Bi3W2SbO12 in P1, Sb migration by the vacancy mechanism, charge: 2, path: the easiest | ML-HSE06 on a learned potential's paths | activation energy for migration 2.06 eV
rhombohedral LiBe₄BN₄ in R3̄m, No. 166, interstitial B diffusion, ion charge: 2, path: the easiest | ML-r²SCAN on a learned potential's paths | activation energy for migration 0.91 eV